Machine-learning estimates, not calculations

Crystal  Space group  System  Theory  Result
alpha-Al2O3  #167  Mg-Be pair (Mg(Al)–Be(i))  surrogate HSE06 hybrid DFT  binding energy Eb (Mg(Al)^{-} + Be(i)^{2+} → (Mg(Al)–Be(i))^{+}, > 0 is attractive) 1.21 eV
diamond-cubic Ge  Fd-3m  interstitial F next to interstitial K  ML-estimated HSE06 hybrid DFT  binding energy Eb (Fermi energy at the conduction band edge, > 0 is attractive) 0.58 eV
zinc-blende GaAs  -  Ag-Be pair (Ag(Ga)–Be(Ga))  estimated HSE06 hybrid DFT  binding energy Eb (neutral pair from neutral constituents, > 0 is attractive) 0.18 eV
wurtzite GaN  #186  Si-Sr pair (Si(Ga)–Sr(Ga))  estimated HSE06 hybrid DFT  binding energy Eb (neutral pair from neutral constituents, > 0 is attractive) 3.25 eV
4H-SiC  -  Te-N pair (Te(C)–N(i))  surrogate HSE06 hybrid DFT  binding energy Eb (Fermi energy at the valence band edge, > 0 is attractive) -1.37 eV
zinc-blende ZnSe  -  Ca-Cu pair (Ca(Zn)–Cu(i))  estimated HSE06 hybrid DFT  binding energy Eb (Ca(Zn)^{0} + Cu(i)^{-} → (Ca(Zn)–Cu(i))^{-}, > 0 is attractive) 0.21 eV
β-Ga2O3  C2/m  Ca on Ga's site next to Na on Ga's site  ML-estimated HSE06 hybrid DFT  binding energy Eb (neutral pair from neutral constituents, > 0 is attractive) 1.07 eV
monoclinic HfO2  P21/c  F on O's site next to interstitial Cu  surrogate HSE06 hybrid DFT  binding energy Eb (Fermi level at the host's own trapped hole's level, > 0 is attractive) -0.9 eV
Ga1 In1 O4 Zn1  #10  Zr-N pair (Zr(Ga)–N(i)), ordered alloy structure  surrogate HSE06 hybrid DFT  binding energy Eb (Zr(Ga)^{+} + N(i)^{0} → (Zr(Ga)–N(i))^{+}, > 0 is attractive) 0.32 eV
rhombohedral LaAlO3  R-3c  Cl on O's site next to Mg on Al's site  ML-predicted HSE06 hybrid DFT  binding energy Eb (Fermi energy at the conduction band edge, > 0 is attractive) 0.42 eV
zinc-blende GaSb  #216  Be-S pair (Be(Ga)–S(Sb))  ML-predicted HSE06 hybrid DFT  binding energy Eb (Fermi energy at the conduction band edge, > 0 is attractive) 0.32 eV
CuAu-type InGaAs2  -  Cu-Be pair (Cu(Ga)–Be(i)), ordered alloy structure  ML-predicted HSE06 hybrid DFT  binding energy Eb (Cu(Ga)^{2-} + Be(i)^{2+} → (Cu(Ga)–Be(i))^{0}, > 0 is attractive) 1.74 eV